Approximate values from a learned model for materials that may not exist:

Calculations on β-Al0.25In0.25Ga1.5O3/β-(InxGa1−x)2O3 (x = 0.125), pseudomorphic on β-Al1.5In0.25Ga0.25O3(010) with an ML model of a dielectric-dependent hybrid + spin-orbit coupling (remark: this method failed a lab check) yield a valence band offset (β-Al0.25In0.25Ga1.5O3 relative to β-In0.25Ga1.75O3) of 0.0 eV.

With an ML model of a dielectric-dependent hybrid + spin-orbit coupling, we obtain for BaxSr1−xTiO3 (x = 0.5)/LaScO3, pseudomorphic on Ba0.5Ca0.5TiO3(001) (remark: this method failed a lab check) a valence band offset (Ba0.5Sr0.5TiO3 relative to LaScO3) of 0.2 eV.

Calculations on β-Al1.25Ga0.75O3/β-Ga2O3 on β-Al0.25Ga1.75O3(010) with an ML model of a dielectric-dependent hybrid + spin-orbit coupling (remark: this method failed a lab check) yield a valence band offset (β-Al1.25Ga0.75O3 relative to β-Ga2O3) of -0.1 eV.

Calculations on LaAl0.5Y0.5O3/PbHfO3 on GdScO3(001) with an ML model of a dielectric-dependent hybrid + spin-orbit coupling (remark: this method failed a lab check) yield a valence band offset (LaAl0.5Y0.5O3 relative to PbHfO3) of -0.8 eV.

With an ML model of a dielectric-dependent hybrid + spin-orbit coupling, we obtain for LaInxY1−xO3 (x = 0.5)/KTaxSb1−xO3 (x = 0.5), pseudomorphic on KTa0.5Sb0.5O3(001) (remark: this method failed a lab check) a valence band offset (LaIn0.5Y0.5O3 relative to KTa0.5Sb0.5O3) of 0.5 eV.

Calculations on LaScxLu1−xO3 (x = 0.25)/BaxSr1−xHfO3 (x = 0.5), pseudomorphic on KNbO3(001) with an ML model of a dielectric-dependent hybrid + spin-orbit coupling (remark: this method failed a lab check) yield a valence band offset (LaSc0.25Lu0.75O3 relative to Ba0.5Sr0.5HfO3) of 0.9 eV.

Calculations on PbHfO3/Ba0.5Pb0.5Hf0.75Sn0.25O3 on SrZrO3(001) with an ML model of a dielectric-dependent hybrid + spin-orbit coupling (remark: this method failed a lab check) yield a valence band offset (PbHfO3 relative to Ba0.5Pb0.5Hf0.75Sn0.25O3) of 0.5 eV.

Calculations on PbHfO3/Sr0.5Pb0.5HfO3 on PrScO3(001) with an ML model of a dielectric-dependent hybrid + spin-orbit coupling (remark: this method failed a lab check) yield a valence band offset (PbHfO3 relative to Sr0.5Pb0.5HfO3) of 0.0 eV.

With an ML model of a dielectric-dependent hybrid + spin-orbit coupling, we obtain for PbSnO3/PbTiO3 on K0.5Ag0.5NbO3(001) (remark: this method failed a lab check) a valence band offset (PbSnO3 relative to PbTiO3) of -0.6 eV.

Calculations on β-Al0.75In0.5Ga0.75O3/β-AlGaO3 on β-Al0.75Ga1.25O3(−201) with an ML model of a dielectric-dependent hybrid + spin-orbit coupling (remark: this method failed a lab check) yield a valence band offset (β-Al0.75In0.5Ga0.75O3 relative to β-AlGaO3) of 0.6 eV.

Calculations on K0.5Na0.5Nb0.5Sb0.5O3/KNbO3, pseudomorphic on BaSn0.75Ti0.25O3(001) with an ML model of a dielectric-dependent hybrid + spin-orbit coupling (remark: this method failed a lab check) yield a valence band offset (K0.5Na0.5Nb0.5Sb0.5O3 relative to KNbO3) of -0.4 eV.

With an ML model of a dielectric-dependent hybrid + spin-orbit coupling, we obtain for AgNbO3/LaGa0.25Sc0.75O3 on KNbO3(001) (remark: this method failed a lab check) a valence band offset (AgNbO3 relative to LaGa0.25Sc0.75O3) of 0.8 eV.

Calculations on KTaO3/BiInO3 on Sr0.5Pb0.5ZrO3(001) with an ML model of a dielectric-dependent hybrid + spin-orbit coupling (remark: this method failed a lab check) yield a valence band offset (KTaO3 relative to BiInO3) of -0.5 eV.

Calculations on β-Al0.75In0.5Ga0.75O3/β-Al1.25In0.25Ga0.5O3 on β-Al0.75In0.5Ga0.75O3(001) with an ML model of a dielectric-dependent hybrid + spin-orbit coupling (remark: this method failed a lab check) yield a valence band offset (β-Al0.75In0.5Ga0.75O3 relative to β-Al1.25In0.25Ga0.5O3) of 0.3 eV.

Calculations on β-In0.25Ga1.75O3/β-Al0.75Ga1.25O3 on β-Al0.5In0.5GaO3(010) with an ML model of a dielectric-dependent hybrid + spin-orbit coupling (remark: this method failed a lab check) yield a valence band offset (β-In0.25Ga1.75O3 relative to β-Al0.75Ga1.25O3) of -0.1 eV.

With an ML model of a dielectric-dependent hybrid + spin-orbit coupling, we obtain for BaxPb1−xSnO3 (x = 0.5)/NaSbO3, pseudomorphic on AgSbO3(001) (remark: this method failed a lab check) a valence band offset (Ba0.5Pb0.5SnO3 relative to NaSbO3) of 1.1 eV.

Calculations on KxAg1−xNbO3 (x = 0.5)/Ba0.5Sr0.5Zr0.25Ti0.75O3, pseudomorphic on PbTiO3(001) with an ML model of a dielectric-dependent hybrid + spin-orbit coupling (remark: this method failed a lab check) yield a valence band offset (K0.5Ag0.5NbO3 relative to Ba0.5Sr0.5Zr0.25Ti0.75O3) of 0.4 eV.

With an ML model of a dielectric-dependent hybrid + spin-orbit coupling, we obtain for KTaxNb1−xO3 (x = 0.5)/Ba0.5Ca0.5Zr0.25Hf0.75O3, pseudomorphic on BiScO3(001) (remark: this method failed a lab check) a valence band offset (KTa0.5Nb0.5O3 relative to Ba0.5Ca0.5Zr0.25Hf0.75O3) of 0.5 eV.

Calculations on β-Ga2O3/β-Al0.25Ga1.75O3 on β-Al0.5Ga1.5O3(001) with an ML model of a dielectric-dependent hybrid + spin-orbit coupling (remark: this method failed a lab check) yield a valence band offset (β-Ga2O3 relative to β-Al0.25Ga1.75O3) of 0.0 eV.

Calculations on β-AlInxGa1−xO3 (x = 0.5)/β-(AlxGa1−x)2O3 (x = 0.375), pseudomorphic on β-Al0.5In0.25Ga1.25O3(010) with an ML model of a dielectric-dependent hybrid + spin-orbit coupling (remark: this method failed a lab check) yield a valence band offset (β-AlIn0.5Ga0.5O3 relative to β-Al0.75Ga1.25O3) of -0.1 eV.

With an ML model of a dielectric-dependent hybrid + spin-orbit coupling, we obtain for Ba0.5Sr0.5Hf0.75Ti0.25O3/LaInO3, pseudomorphic on KNbO3(001) (remark: this method failed a lab check) a valence band offset (Ba0.5Sr0.5Hf0.75Ti0.25O3 relative to LaInO3) of -0.4 eV.

Calculations on β-Al0.25In0.25Ga1.5O3/β-Al1.25In0.5Ga0.25O3, pseudomorphic on β-Al0.25In0.5Ga1.25O3(010) with an ML model of a dielectric-dependent hybrid + spin-orbit coupling (remark: this method failed a lab check) yield a valence band offset (β-Al0.25In0.25Ga1.5O3 relative to β-Al1.25In0.5Ga0.25O3) of 0.2 eV.

Calculations on β-Al0.75In0.25GaO3/β-Al0.75In0.5Ga0.75O3 on β-Al0.25Ga1.75O3(010) with an ML model of a dielectric-dependent hybrid + spin-orbit coupling (remark: this method failed a lab check) yield a valence band offset (β-Al0.75In0.25GaO3 relative to β-Al0.75In0.5Ga0.75O3) of 0.0 eV.

Calculations on LaScxIn1−xO3 (x = 0.75)/KTaxNb1−xO3 (x = 0.25), pseudomorphic on SrTiO3(001) with an ML model of a dielectric-dependent hybrid + spin-orbit coupling (remark: this method failed a lab check) yield a valence band offset (LaSc0.75In0.25O3 relative to KTa0.25Nb0.75O3) of 0.1 eV.